Neural-network predictions (not simulated directly):

ML-r2SCAN meta-GGA predicts that Co4B6O12Se in I-43m has a vibrational Helmholtz energy A<sub>vib</sub> at 50 K of 106.1 meV/atom.

ML-r2SCAN meta-GGA gives LaBa<sub>2</sub>SbO<sub>6</sub> in No. 225 a vibrational Helmholtz energy A<sub>vib</sub> at 50 K of 50.8 meV/atom.

ML-r2SCAN meta-GGA predicts that RuSmPO in No. 129 has a vibrational Helmholtz energy A<sub>vib</sub> at 50 K of 49.3 meV/atom.

ML-r2SCAN meta-GGA predicts that ZnBaOS in No. 63 has a vibrational Helmholtz energy A<sub>vib</sub> at 50 K of 37.4 meV/atom.

ML-r2SCAN+U gives Co<sub>3</sub>Ge<sub>7</sub>O<sub>13</sub>I in No. 161 a vibrational Helmholtz energy A<sub>vib</sub> at 50 K of 65.4 meV/atom.

ML-r2SCAN meta-GGA gives GaNaO<sub>2</sub> in No. 194 a vibrational Helmholtz energy A<sub>vib</sub> at 50 K of 63.5 meV/atom.

ML-r2SCAN meta-GGA predicts that EuCaRb<sub>2</sub>H<sub>6</sub> in No. 156 has a vibrational Helmholtz energy A<sub>vib</sub> at 50 K of 90.6 meV/atom.

ML-r2SCAN+U predicts that GaSrF<sub>5</sub> in No. 15 has a vibrational Helmholtz energy A<sub>vib</sub> at 50 K of 48.5 meV/atom.

ML-r2SCAN meta-GGA predicts that Nd<sub>2</sub>CuS<sub>2</sub>O<sub>14</sub>Hf<sub>2</sub> in No. 2 has a vibrational Helmholtz energy A<sub>vib</sub> at 50 K of 79.4 meV/atom.

ML-r2SCAN meta-GGA predicts that TiLaSbO<sub>2</sub> in No. 63 has a vibrational Helmholtz energy A<sub>vib</sub> at 50 K of 44.4 meV/atom.

ML-r2SCAN+U gives SeSnO<sub>4</sub> in No. 14 a vibrational Helmholtz energy A<sub>vib</sub> at 50 K of 69.0 meV/atom.

ML-r2SCAN+rVV10 predicts that ZrSr<sub>4</sub>Se<sub>6</sub> in No. 167 has a vibrational Helmholtz energy A<sub>vib</sub> at 50 K of 22.3 meV/atom.